{"compound": "amorphous (SiO₂)₀.₅₈₆(B₂O₃)₀.₁₄₉(ZrO₂)₀.₁₄₉(MgO)₀.₁₁₅", "method": "ML-r2SCAN with HSE06's shift", "remark": "a learned potential made the glass; this method failed a lab check", "refractive index at 633 nm": 1.579}
{"compound": "amorphous (Al₂O₃)₀.₆₅₇(Sc₂O₃)₀.₁₉₄(HfO₂)₀.₁₄₈", "method": "ML-r2SCAN with HSE06's shift", "remark": "a learned potential made the glass; this method failed a lab check", "refractive index at 633 nm": 1.808}
{"compound": "amorphous (HfO₂)₀.₆₂(ZrO₂)₀.₂₄(SiO₂)₀.₁₄", "method": "ML-r2SCAN with HSE06's shift", "remark": "a learned potential made the glass; this method failed a lab check", "refractive index at 633 nm": 2.041}
{"compound": "amorphous (TiO₂)₀.₇(GeO₂)₀.₃", "method": "ML-r2SCAN with HSE06's shift", "remark": "a learned potential made the glass; this method failed a lab check", "refractive index at 633 nm": 2.168}
{"compound": "amorphous Si₀.₄₈La₀.₃Al₀.₂₂O₁.₁₈₁N₀.₃₇₃", "method": "ML-r2SCAN with HSE06's shift", "remark": "a learned potential made the glass; this method failed a lab check", "refractive index at 633 nm": 1.856}
{"compound": "amorphous (SiO₂)₀.₈₁₇(Al₂O₃)₀.₀₇₅(SrO)₀.₁₀₈", "method": "ML-r2SCAN with HSE06's shift", "remark": "a learned potential made the glass; this method failed a lab check", "refractive index at 633 nm": 1.511}
{"compound": "amorphous Al₀.₉₈B₀.₀₂O₁.₀₃₆N₀.₃₀₉", "method": "ML-r2SCAN with HSE06's shift", "remark": "a learned potential made the glass; this method failed a lab check", "refractive index at 633 nm": 1.769}
{"compound": "amorphous (ZnO)₀.₇₇₂(Ga₂O₃)₀.₁₇(SnO₂)₀.₀₅₈", "method": "ML-r2SCAN with HSE06's shift", "remark": "a learned potential made the glass; this method failed a lab check", "refractive index at 633 nm": 1.996}
{"compound": "amorphous Si66H22Zr12 at 2.388 g/cm³", "method": "ML-r2SCAN with HSE06's shift", "remark": "a learned potential made the glass; this method failed a lab check", "refractive index at 633 nm": 3.75}
{"compound": "amorphous (SnO₂)₀.₆₄₉(Nb₂O₅)₀.₂₇(In₂O₃)₀.₀₈₁", "method": "ML-r2SCAN with HSE06's shift", "remark": "a learned potential made the glass; this method failed a lab check", "refractive index at 633 nm": 2.101}
{"compound": "amorphous (HfO₂)₀.₉₆₄(Nb₂O₅)₀.₀₃₆", "method": "ML-r2SCAN with HSE06's shift", "remark": "a learned potential made the glass; this method failed a lab check", "refractive index at 633 nm": 2.114}
{"compound": "amorphous SnO₂–Ga₂O₃–In₂O₃ (64.9 mol% SnO₂, 25 mol% Ga₂O₃, 10.1 mol% In₂O₃)", "method": "ML-r2SCAN with HSE06's shift", "remark": "a learned potential made the glass; this method failed a lab check", "refractive index at 633 nm": 2.029}